Surrogate-model predictions for known or invented materials (not first-principles results).

[ML-r2SCAN] YZn2Al (Cmcm): predicted bandgap energy = 0.00 eV
[ML-r2SCAN+U+rVV10] Mn3(O2)F13 (C2, #5): predicted bandgap energy = 0.62 eV